{"compound": "Ba2Fe2OTe2F2", "space_group": "I4/mmm", "method": "ML-HSE06", "electronic part of the relative permittivity (εel)": 5.4}
{"compound": "amorphous Si0.63Sr0.37O1.63", "method": "ML-r2SCAN+rVV10", "remark": "a learned potential made the glass", "formation energy [eV/atom]": -3.2}
{"compound": "junction between Cd0.6875Zn0.3125Se and indium phosphide on a (001) InP substrate", "method": "ML-HSE06 + SOC", "remark": "this method failed a lab check", "band offset CBM(InP) − CBM(Zn0.3125Cd0.6875Se) [eV]": 0.2}
{"compound": "Rb2Sr(SeO4)2 (01-18) surface", "space_group": "R-3m", "system": "from the bulk band edges", "method": "ML-HSE06", "E_vac − E_VBM [eV]": 8.2}
{"compound": "amorphous W0.41Nb0.35La0.19Si0.05O2.49", "method": "ML-r2SCAN+rVV10", "remark": "a learned potential made the glass", "modulus of elasticity in tension [GPa]": 45}
{"compound": "P-3m1 Pd3P2S8(0001) on Fm-3m Cs2SnCl6(110)", "method": "ML-r2SCAN+rVV10 with HSE06 band edges", "band offset VBM(Pd3P2S8) − VBM(Cs2SnCl6) [eV]": 1.2}
{"compound": "Li2Cr12Si5Se28", "space_group": "F-43m", "method": "ML-r2SCANh", "electronic part of the relative permittivity (εel)": 9}
{"compound": "Ho5InTe4 (310) surface", "space_group": "I4/m", "method": "ML-r²SCAN", "work function φ [eV]": 3.3}
{"compound": "Nb4SiC3 MAX phase (11-23) surface", "method": "ML-r2SCAN+rVV10", "work function φ [eV]": 3.8}
{"compound": "Cu3Ti(PO4)4", "space_group": "Pm", "method": "ML-r2SCAN+U", "predicted energy band gap [eV]": 0.2}
{"compound": "ordered Zr0.5Ti0.5Te2", "space_group": "P2/m", "method": "ML-r2SCAN+D4", "modulus of elasticity in shear [GPa]": 18}
{"compound": "junction between silver tantalate and lanthanum gallate on a (001) LSAT substrate", "method": "an ML model of a dielectric-dependent hybrid + SOC", "remark": "this method failed a lab check", "band offset VBM(AgTaO3) − VBM(LaGaO3) [eV]": 0.9}